Machine-learning estimates, not calculations

## baddeleyite-type hafnium oxide, O-site N paired with O-site As
estimated DFT-HSE06 results
binding energy Eb for (As_{O}-N_{O})^{+8} formed from As_{O}^{+5} + N_{O}^{+3} (positive if bound): 0.05 eV

## silicon, interstitial N atom paired with a substitutional Al impurity
surrogate DFT-HSE06 results
binding energy Eb for (Al_{Si}-N_{i})^{0} formed from Al_{Si}^{-1} + N_{i}^{+1} (positive if bound): 1.15 eV

## zinc oxide, O-site N paired with Zn-site Lu
ML-estimated DFT-HSE06 results
binding energy Eb for neutral pair from neutral constituents (positive if bound): 1.81 eV

## bixbyite indium oxide in Ia-3, In-site Nb paired with In-site Ge
ML-predicted DFT-HSE06 results
binding energy Eb for neutral pair from neutral constituents (positive if bound): -0.48 eV

## 3C-SiC in F-43m, Be on Si's site next to In on C's site
estimated DFT-HSE06 results
binding energy Eb for (Be_{Si}-In_{C})^{+1} formed from Be_{Si}^{0} + In_{C}^{+1} (positive if bound): 3.54 eV

## zircon-type hafnium silicate, Si-site Sc paired with Si-site Ga
estimated DFT-HSE06 results
binding energy Eb for (Ga_{Si}-Sc_{Si})^{+1} formed from Ga_{Si}^{0} + Sc_{Si}^{+1} (positive if bound): 0.51 eV

## gallium nitride, Ga-site Y paired with Ga-site Ca
ML-predicted DFT-HSE06 results
binding energy Eb for (Ca_{Ga}-Y_{Ga})^{0} formed from Ca_{Ga}^{0} + Y_{Ga}^{0} (positive if bound): -0.01 eV

## hexagonal La2O3 in P-3m1, Hf on La's site next to Zn on La's site
ML-estimated DFT-HSE06 results
binding energy Eb for neutral pair from neutral constituents (positive if bound): 4.49 eV

## aluminum nitride, Al-site Lu paired with N-site Cl
ML-DFT-HSE06 results
binding energy Eb for (Cl_{N}-Lu_{Al})^{0} formed from Cl_{N}^{0} + Lu_{Al}^{0} (positive if bound): 0.44 eV

## c-boron nitride, interstitial vanadium atom paired with N-site Br
surrogate DFT-HSE06 results
binding energy Eb for (Br_{N}-vanadium_{i})^{+4} formed from Br_{N}^{+2} + vanadium_{i}^{+2} (positive if bound): -2.18 eV

## calcium fluoride in Fm-3m, Ca-site Lu paired with Ca-site Ga
ML-DFT-HSE06 results
binding energy Eb for EF = Ev + Eg/2 (positive if bound): -0.2 eV

## gallium phosphide, interstitial Cr atom paired with a P-site vacancy
ML-predicted DFT-HSE06 results
binding energy Eb for neutral pair from neutral constituents (positive if bound): 2.41 eV